Estimated by a model fitted to DFT

Calculations on Pnma LaScO3(100) on F-43m YPtSb(110) with surrogate r2SCAN+rVV10 yield a work of interfacial separation of 1.1 J m-2.

With surrogate r2SCAN+rVV10, we obtain for La(001) on a V-terminated V3Si(111) substrate (remark: this method has passed no lab check, and failed one on pairs that react) a work of separation (WoS) of 2.7 J m-2.

With surrogate r2SCAN+rVV10, we obtain for Au(111) on an Y-terminated YB2(11−21) substrate (remark: this method has passed no lab check, and failed one on pairs that react) a work of separation (WoS) of 2.6 J m-2.

With surrogate r2SCAN+rVV10, we obtain for P6/mmm TaB2(0001) on Fm-3m Cs2GeF6(111) (remark: this method failed a lab check: work of separation) a work of interfacial separation of 0.3 J m-2.

With surrogate r2SCAN+rVV10, we obtain for a film of Cmce Ga(100) on Pmmn Cu3Al(100) a work of interfacial separation of 2.3 J m-2.

Calculations on a film of Pm-3m NdHg(100) on I41/a BaMoO4(001) with surrogate r2SCAN+rVV10 (remark: this method failed a lab check: work of separation) yield a work of interfacial separation of 1.4 J m-2.

With surrogate r2SCAN+rVV10, we obtain for a film of Fd-3m LaPt2(111) on Fm-3m SrCl2(111) (remark: this method failed a lab check: work of separation) a work of interfacial separation of 0.3 J m-2.

Calculations on Pm-3m YbIn(100) on Fm-3m Co2FeAl(100) with surrogate r2SCAN+rVV10 yield a work of interfacial separation of 3.2 J m-2.

Calculations on a film of Fm-3m K2O(111) on P4/nmm SnO(001) with surrogate r2SCAN+rVV10 yield a work of interfacial separation of 0.2 J m-2.

Calculations on Pm-3m LaZn(100) on I4/mmm TiAl3(001) with surrogate r2SCAN+rVV10 yield a work of interfacial separation of 3.1 J m-2.

Calculations on a film of Pna21 BiInO3(100) on Fd-3m Lu2Ti2O7(110) with surrogate r2SCAN+rVV10 yield a work of interfacial separation of 1.2 J m-2.

With surrogate r2SCAN+rVV10, we obtain for a film of P-31c Ti6O(10-10) on P4/mmm FePd(101) a work of interfacial separation of 4.1 J m-2.

With surrogate r2SCAN+rVV10, we obtain for a film of Pm-3m TaIr3(111) on Fm-3m Cu(111) a work of interfacial separation of 4 J m-2.

With surrogate r2SCAN+rVV10, we obtain for a film of I4/mmm La2BiO2(101) on P-3m1 PdTe2(0001) a work of interfacial separation of 0.9 J m-2.

Calculations on Al(111) on a V2O5(001) substrate with surrogate r2SCAN+rVV10 (remark: this method failed a lab check: a work of adhesion's change between two substrates) yield a work of separation (WoS) of 2.5 J m-2.

Calculations on a film of I4/mcm Ta2Ni(211) on Fm-3m Ba2MgWO6(111) with surrogate r2SCAN+rVV10 (remark: this method failed a lab check: work of separation) yield a work of interfacial separation of 2 J m-2.

Calculations on a film of P63mc InN(10-10) on Pbca ZnAs(001) with surrogate r2SCAN+rVV10 yield a work of interfacial separation of 1.8 J m-2.

With surrogate r2SCAN+rVV10, we obtain for P63/mmc Re(10-10) on P21/c La2SiO5(100) (remark: this method failed a lab check: work of separation) a work of interfacial separation of 1.4 J m-2.

Calculations on a film of Pm-3m TbMg(100) on I4/mcm Ta2B(211) with surrogate r2SCAN+rVV10 yield a work of interfacial separation of 3.2 J m-2.

Calculations on a film of I4/mcm Ta2Si(112) on P6/mmm SrAg5(0001) with surrogate r2SCAN+rVV10 yield a work of interfacial separation of 2.6 J m-2.

With surrogate r2SCAN+rVV10, we obtain for a film of Pnma BaBr2(100) on P42/mnm SnO2(100) a work of interfacial separation of 0.7 J m-2.

Calculations on I4/mmm Gd2BiO2(001) on R-3m CuRhO2(10-14) with surrogate r2SCAN+rVV10 (remark: this method failed a lab check: work of separation) yield a work of interfacial separation of 3.8 J m-2.

With surrogate r2SCAN+rVV10, we obtain for Al(111) on a Ta2Si(101) substrate (remark: this method has passed no lab check, and failed one on pairs that react) a work of separation (WoS) of 3.2 J m-2.

Calculations on a film of Imm2 Cu2SnTe3(101) on P63/mmc PdTe(0001) with surrogate r2SCAN+rVV10 yield a work of interfacial separation of 1.5 J m-2.

Calculations on a film of I4/mcm W2B(001) on Pm-3m Sr3SnO(100) with surrogate r2SCAN+rVV10 yield a work of interfacial separation of 2.3 J m-2.

With surrogate r2SCAN+rVV10, we obtain for a film of Fm-3m CoSi2(111) on Im-3m K(100) a work of interfacial separation of 1.1 J m-2.

With surrogate r2SCAN+rVV10, we obtain for a film of Pm-3n Nb3Pt(110) on Fm-3m CoSi2(110) a work of interfacial separation of 4.6 J m-2.

Calculations on I4/m Nb4N5(100) on I41md NbAs(001) with surrogate r2SCAN+rVV10 yield a work of interfacial separation of 3.2 J m-2.

Calculations on Pm-3m TbMg(100) on P63/mcm Zr5Si3(10-10) with surrogate r2SCAN+rVV10 yield a work of interfacial separation of 2.8 J m-2.

Calculations on P6/mmm NbB2(10-11) on P63/mmc Sc2O2S(0001) with surrogate r2SCAN+rVV10 (remark: this method failed a lab check: work of separation) yield a work of interfacial separation of 0.9 J m-2.

With surrogate r2SCAN+rVV10, we obtain for a film of Pm-3m CoAl(110) on Cmcm Pd3Te2(010) a work of interfacial separation of 2.6 J m-2.

Calculations on a film of I41md TaP(001) on I4/mmm TiAl3(101) with surrogate r2SCAN+rVV10 yield a work of interfacial separation of 4.1 J m-2.